Estimates for ideal, clean interfaces

When I4/mcm Co2B(101) on Im-3m Li(100) is calculated with ML-predicted r2SCAN+rVV10, the separation work is 2.64 J m-2.
When a tungsten(111) (Im-3m)/Pd3S(001) (Cmcm) junction is calculated with ML-predicted r2SCAN+rVV10, the separation work is 4.42 J m-2.
When P-3m1 Co2AlSi2(01-11) on Pm-3m LuMg(100) is calculated with ML-predicted r2SCAN+rVV10, the separation work is 3.25 J m-2.
We ran ML-predicted r2SCAN+rVV10 on Fd-3m MgCu2(100) on P63/mmc Re(10-11) and found that its separation work is 3.84 J m-2.
We ran ML-predicted r2SCAN+rVV10 on P4/mmm FeNi(001) on R-3 La4Ti3O12(10-14) (remark: this method failed a lab check: work of separation) and found that its separation work is 1.38 J m-2.
When a strontium telluride (100) (Fm-3m)/gallium borate (10-11) (R-3c) junction is calculated with ML-predicted r2SCAN+rVV10, the separation work is 1.05 J m-2.
When the iron(110)–titanium monosilicide (110) interface is calculated with ML-predicted r2SCAN+rVV10 (remark: this method has passed no lab check, and failed one on pairs that react), the ideal work of separation (W_sep) is 3.53 J m-2.
When a Pd3Te2(110) (Cmcm)/yttrium disilicate (110) (C2/m) junction is calculated with ML-predicted r2SCAN+rVV10 (remark: this method failed a lab check: work of separation), the separation work is 0.6 J m-2.
We ran ML-predicted r2SCAN+rVV10 on an aluminum(100) (Fm-3m)/tantalum diarsenide (10-1) (C2/m) junction and found that its separation work is 1.47 J m-2.
When a Co2FeAl(111) (Fm-3m)/Ta2Te3(20-1) (C2/m) junction is calculated with ML-predicted r2SCAN+rVV10, the separation work is 1.44 J m-2.
When the osmium(0001)–aluminum phosphate (10−12) interface is calculated with ML-predicted r2SCAN+rVV10 (remark: this method failed a lab check: a work of adhesion's change between two substrates), the ideal work of separation (W_sep) is 1.03 J m-2.
We ran ML-predicted r2SCAN+rVV10 on the tungsten(110)–strontium stannate (001) interface (remark: this method failed a lab check: a work of adhesion's change between two substrates) and found that its ideal work of separation (W_sep) is 3.22 J m-2.
We ran ML-predicted r2SCAN+rVV10 on an iron platinum (101) (P4/mmm)/terbium arsenate (100) (I41/amd) junction (remark: this method failed a lab check: work of separation) and found that its separation work is 1.02 J m-2.
We ran ML-predicted r2SCAN+rVV10 on a molybdenum diphosphide (010) (Cmc21)/tantalum nitride (100) (Fm-3m) junction and found that its separation work is 1.9 J m-2.
When a molybdenum(100) (Im-3m)/lead selenide (111) (Fm-3m) junction is calculated with ML-predicted r2SCAN+rVV10 (remark: this method failed a lab check: work of separation), the separation work is 2.77 J m-2.
We ran ML-predicted r2SCAN+rVV10 on a zinc hexafluorostannate (01-12) (R-3)/platinum tetrafluoride (110) (Fdd2) junction and found that its separation work is 0.9 J m-2.
When a Bi2OS2(001) (P4/nmm)/RbNdS2(10-11) (R-3m) junction is calculated with ML-predicted r2SCAN+rVV10, the separation work is 0.28 J m-2.
We ran ML-predicted r2SCAN+rVV10 on an YGe(001) (Cmcm)/lutetium phosphate (110) (I41/amd) junction (remark: this method failed a lab check: work of separation) and found that its separation work is 0.86 J m-2.
We ran ML-predicted r2SCAN+rVV10 on the hafnium(0001)–niobium monoboride (111) interface (remark: this method has passed no lab check, and failed one on pairs that react) and found that its ideal work of separation (W_sep) is 4.71 J m-2.
We ran ML-predicted r2SCAN+rVV10 on a sodium(110) (Im-3m)/zinc germanium arsenide (110) (I-42d) junction (remark: this method failed a lab check: work of separation) and found that its separation work is 1.29 J m-2.
When an yttrium disilicide (11-20) (P6/mmm)/VIr3(110) (Pm-3m) junction is calculated with ML-predicted r2SCAN+rVV10, the separation work is 4.03 J m-2.
When an YAg(110) (Pm-3m)/magnesium hydride (100) (P42/mnm) junction is calculated with ML-predicted r2SCAN+rVV10 (remark: this method failed a lab check: work of separation), the separation work is 1.31 J m-2.
We ran ML-predicted r2SCAN+rVV10 on the CuAu(101)–iridium monosilicide (011) interface (remark: this method has passed no lab check, and failed one on pairs that react) and found that its ideal work of separation (W_sep) is 2.57 J m-2.
When a TbHg(100) (Pm-3m)/pentatantalum trisilicide (211) (I4/mcm) junction is calculated with ML-predicted r2SCAN+rVV10, the separation work is 3.33 J m-2.